1L WSSe (S side down) contacted by osmium (0001) / ML-r2SCAN+rVV10 with HSE06 band edges (remark: this method failed a lab check) / Schottky barrier to the conduction band 0.65 eV
monolayer BiOCl on VSe2 / ML-r2SCAN+rVV10 with HSE06 band edges (remark: this method failed a lab check) / Schottky barrier to the conduction band 0.55 eV
1L tin diselenide contacted by bismuth (01-12) / ML-r2SCAN+rVV10 with HSE06 band edges (remark: this method failed a lab check) / Schottky barrier to the conduction band 0.12 eV
1L molybdenum ditelluride contacted by gold (111) / ML-r2SCAN+rVV10 with HSE06 band edges (remark: this method failed a lab check) / Schottky barrier to the conduction band 0.62 eV
monolayer BiOCl on Cu(111) / ML-r2SCAN+rVV10 with HSE06 band edges (remark: this method failed a lab check) / Schottky barrier to the conduction band -0.25 eV
1L palladium disulfide contacted by rhodium ditelluride / ML-r2SCAN+rVV10 with HSE06 band edges (remark: this method failed a lab check) / Schottky barrier to the conduction band 0.96 eV
1L platinum disulfide contacted by arsenic (0001) / ML-r2SCAN+rVV10 with HSE06 band edges (remark: this method failed a lab check) / Schottky barrier to the conduction band 0.43 eV
monolayer WSi2N4 on PdTe2 / ML-r2SCAN+rVV10 with HSE06 band edges (remark: this method failed a lab check) / Schottky barrier to the conduction band 1.73 eV
1L palladium disulfide contacted by zirconium carbide (100) / ML-r2SCAN+rVV10 with HSE06 band edges (remark: this method failed a lab check) / Schottky barrier to the conduction band 0.53 eV
monolayer GeS on Ru(10-11) / ML-r2SCAN+rVV10 with HSE06 band edges (remark: this method failed a lab check) / Schottky barrier to the conduction band 0.79 eV
1L α-In2Se3 (tetrahedral indium down) contacted by iridium (100) / ML-r2SCAN+rVV10 with HSE06 band edges (remark: this method failed a lab check) / Schottky barrier to the conduction band 0.12 eV
1L palladium disulfide contacted by zirconium silicon selenide / ML-r2SCAN+rVV10 with HSE06 band edges (remark: this method failed a lab check) / Schottky barrier to the conduction band 0.92 eV